Crystal & Symmetry & Method & Static dielectric constant \\
\hline
Ga3Sc2Zr2Sr2N9 & Pm & ML-DFT (r2SCAN) & 24.9 \\
Ga10Sr9Ge3N20 & Pnma & ML-DFT (r2SCAN) & 17.6 \\
Al2BeSiN4 & P-31m & ML-DFT (r2SCAN) & 11.5 \\
scandium copper oxide Sc2Cu2O5 & C2/m & ML-r2SCAN and HSE06 & 16.4 \\